# Machine-learning estimates for materials that may not exist (not simulated directly)

## monoclinic HfSc2Cs2Te6 (C2/m, monoclinic)
ML-HSE06 hybrid DFT results
estimated VBM–CBM gap: 1.2 eV

## orthorhombic Zr3C2 (Immm, orthorhombic)
ML-HSE06 hybrid DFT results
estimated VBM–CBM gap: 0.0 eV

## CdGaAsSe (I212121)
ML-HSE06 hybrid DFT results
estimated VBM–CBM gap: 1.2 eV

## rhombohedral AlAgGeO4 (R3c, rhombohedral)
ML-HSE06 hybrid DFT results
estimated VBM–CBM gap: 3.9 eV

## Li2HfTiIr2GeSi (P-4m2)
ML-HSE06 hybrid DFT results
estimated VBM–CBM gap: 1.8 eV

## cubic SnAgYCa (F-43m, cubic)
ML-HSE06 hybrid DFT results
estimated VBM–CBM gap: 0.0 eV

## RbMgF3 (I4/mcm)
ML-HSE06 hybrid DFT results
estimated VBM–CBM gap: 9.3 eV

## triclinic Sc2K2SiSe6 (P-1, triclinic)
ML-HSE06 hybrid DFT results
estimated VBM–CBM gap: 2.5 eV

## monoclinic C12H17NO4 (C2/c, monoclinic)
ML-HSE06 hybrid DFT results
estimated VBM–CBM gap: 4.7 eV

## Cs4Re2O9 (P4/n)
ML-HSE06 hybrid DFT results
estimated VBM–CBM gap: 4.3 eV

## triclinic C38H12F10N4 (P-1, triclinic)
ML-HSE06 hybrid DFT results
estimated VBM–CBM gap: 1.2 eV

## orthorhombic SnMnTiZrO8 (Cmcm, orthorhombic)
ML-HSE06 hybrid DFT results
estimated VBM–CBM gap: 2.8 eV